Surrogate-model predictions

Compound & Space group & System & Theory & Remark & Result \\
\hline
c-silicon & - & S(Si)–Mn(i) pair & ML-predicted HSE06 & - & E_bind (S(Si)^{×} + Mn(i)^{•} → (S(Si)-Mn(i))^{•}, > 0 is attractive) 1.56 eV \\
wurtzite AlN & P63mc & Mn on Al's site next to Sc on Al's site & ML-predicted HSE06 & shallow levels aren't counted & (+1/0) level relative to the valence band maximum 1.3 eV \\
sapphire (aluminium oxide) & - & Ti(Al)–W(Al) pair & ML-HSE06 & shallow levels aren't counted & (-2/-3) level relative to the valence band maximum 7.73 eV \\
4H-silicon carbide & - & Ga(Si)–Ti(C) pair & estimated HSE06 & - & E_bind (Ga(Si)′ + Ti(C)^{••} → (Ga(Si)-Ti(C))^{•}, > 0 is attractive) 1.69 eV \\
m-hafnium dioxide & - & pair made of In substituting for Hf and an interstitial vanadium atom & ML-estimated HSE06 & - & E_bind (In(Hf)′ + vanadium(i)^{••} → (In(Hf)-vanadium(i))^{•}, > 0 is attractive) 0.84 eV \\
germanium & Fd-3m, cubic & Sb diffusing interstitially, diamond-cubic, net charge 0 & surrogate r2SCAN & - & migration barrier 0.74 eV \\
HZO & Pc, monoclinic & Y(Hf)–V(Zr) pair, chemically ordered alloy & ML-estimated HSE06 & - & E_bind (Y(Hf)^{•} + V(Zr)^{×} → (Y(Hf)-V(Zr))^{•}, > 0 is attractive) 1.2 eV \\
monoclinic ZrO2 & P21/c & La on Zr's site next to interstitial N & estimated HSE06 & - & E_bind (La(Zr)′ + N(i)^{•••} → (La(Zr)-N(i))^{••}, > 0 is attractive) 1.09 eV \\
rutile stannic oxide & - & Cu(i)–Fe(i) pair & ML-predicted HSE06 & - & E_bind (n-type limit, E_F = E_c, > 0 is attractive) 0.49 eV \\
zinc(II) oxide & P63mc, hexagonal & migration of the Nb(Zn)–V(Zn) pair, wurtzite, singly positive & ML-r2SCAN & - & migration barrier 1.71 eV \\
α-quartz SiO2 & P3221 & Hf on Si's site next to interstitial Be & ML-HSE06 & - & E_bind (Hf(Si)^{×} + Be(i)^{••} → (Hf(Si)-Be(i))^{••}, > 0 is attractive) 0.35 eV \\
wurtzite gallium(III) nitride & - & C(N)–Y(Ga) pair & ML-HSE06 & - & E_bind (C(N)′ + Y(Ga)^{×} → (C(N)-Y(Ga))′, > 0 is attractive) -0.43 eV \\